Estimated by a model fitted to DFT

Within ML-r²SCAN+rVV10, hexagonal WC(10-10)/tetragonal CuBS2(110) (remark: this method failed a lab check: work of separation) is found to have a separation work of 1.44 J/m2.
P4/nmm BaHBr(001) on Pnma GaO2H(100) was studied in ML-r²SCAN+rVV10, where its separation work equals 0.58 J/m2.
Within ML-r²SCAN+rVV10, Fm-3m Pt(111) on I-42d CuGaTe2(110) (remark: this method failed a lab check: work of separation) is found to have a separation work of 2.03 J/m2.
Within ML-r²SCAN+rVV10, the BaWO4(001)–Ni(001) interface (remark: this method failed a lab check: a work of adhesion's change between two substrates) is found to have an ideal work of separation (W_sep) of 1 J/m2.
Within ML-r²SCAN+rVV10, cubic YAg(110)/cubic Pb(111) is found to have a separation work of 1.65 J/m2.
Within ML-r²SCAN+rVV10, Pmmn Cu3Al(021) on P6/mmm YSi2(10-10) is found to have a separation work of 2.35 J/m2.
Within ML-r²SCAN+rVV10, P-3m1 SiTe2(10-10) on I41/amd Mo2N(100) is found to have a separation work of 1.78 J/m2.
Within ML-r²SCAN+rVV10, rhombohedral RbLaO2(0001)/hexagonal GaN(0001)A is found to have a separation work of 0.65 J/m2.
cubic PtAl(100)/cubic Ta(110) was studied in ML-r²SCAN+rVV10, where its separation work equals 3.99 J/m2.
TaN(10-10) (P-6m2)/cubic Co2MnSi(111) was studied in ML-r²SCAN+rVV10, where its separation work equals 2.95 J/m2.
cubic YZn(110)/tetragonal V3B2(100) was studied in ML-r²SCAN+rVV10, where its separation work equals 3.37 J/m2.
Within ML-r²SCAN+rVV10, cubic LiF(100)/cubic Mg2GeO4(110) is found to have a separation work of 0.58 J/m2.
I4/mmm TiAl3(001) on R-3m RbSmSe2(10-14) was studied in ML-r²SCAN+rVV10 (remark: this method failed a lab check: work of separation), where its separation work equals 1.11 J/m2.
hexagonal Zr5Si3(10-10)/tetragonal V3B2(201) was studied in ML-r²SCAN+rVV10, where its separation work equals 4.62 J/m2.
Pm-3m TmMg(100) on Cmcm TiSi2(010) was studied in ML-r²SCAN+rVV10, where its separation work equals 3.27 J/m2.
cubic Ni(100)/monoclinic Pt6Si5(001) was studied in ML-r²SCAN+rVV10, where its separation work equals 4.61 J/m2.
cubic PbTiO3(100)/hexagonal CuScO2(11-20) was studied in ML-r²SCAN+rVV10, where its separation work equals 1.49 J/m2.
the Ti-terminated TiB2(0001)–Cd(0001) interface was studied in ML-r²SCAN+rVV10 (remark: this method has passed no lab check, and failed one on pairs that react), where its ideal work of separation (W_sep) equals 3.21 J/m2.
P6/mmm HfB2(11-20) on I-43d Bi4Ge3O12(100) was studied in ML-r²SCAN+rVV10 (remark: this method failed a lab check: work of separation), where its separation work equals 1.94 J/m2.
Within ML-r²SCAN+rVV10, P63/mmc PtSb(10-10) on Fm-3m Na2S(110) (remark: this method failed a lab check: work of separation) is found to have a separation work of 0.53 J/m2.
Within ML-r²SCAN+rVV10, Fm-3m Ir(110) on P-3m1 Ge2Sb2Te5(0001) (remark: this method failed a lab check: work of separation) is found to have a separation work of 2.13 J/m2.
Within ML-r²SCAN+rVV10, Ni(111) on YB6(111) (calcium hexaboride structure) (remark: this method has passed no lab check, and failed one on pairs that react) is found to have an ideal work of separation (W_sep) of 3.14 J/m2.
cubic Ag(111)/rhombohedral MgAl2Se4(0001) was studied in ML-r²SCAN+rVV10 (remark: this method failed a lab check: work of separation), where its separation work equals 0.45 J/m2.
Within ML-r²SCAN+rVV10, cubic K(100)/cubic AuZn(110) is found to have a separation work of 1.08 J/m2.
Within ML-r²SCAN+rVV10, orthorhombic NiB(111)/cubic NbIr3(100) is found to have a separation work of 4.68 J/m2.
cubic Ti3AlC(110)/cubic BaSnO3(110) was studied in ML-r²SCAN+rVV10 (remark: this method failed a lab check: work of separation), where its separation work equals 3.9 J/m2.
Within ML-r²SCAN+rVV10, cubic Li(111)/cubic BaF2(110) (remark: this method failed a lab check: work of separation) is found to have a separation work of 0.81 J/m2.
Within ML-r²SCAN+rVV10, tetragonal YB4(001)/tetragonal MoSi2(001) is found to have a separation work of 3.1 J/m2.
cubic Cu(110)/trigonal V6C5(0001) was studied in ML-r²SCAN+rVV10, where its separation work equals 3.81 J/m2.
Within ML-r²SCAN+rVV10, Cd(0001) on MoO3(100) (molybdite structure) (remark: this method failed a lab check: a work of adhesion's change between two substrates) is found to have an ideal work of separation (W_sep) of 0.61 J/m2.
P42/n Zr3Si(100) on Pn-3m Ag2O(100) was studied in ML-r²SCAN+rVV10 (remark: this method failed a lab check: work of separation), where its separation work equals 4.96 J/m2.
Pm-3m YB6(110) on P63/mmc Tm(10-10) was studied in ML-r²SCAN+rVV10, where its separation work equals 3.61 J/m2.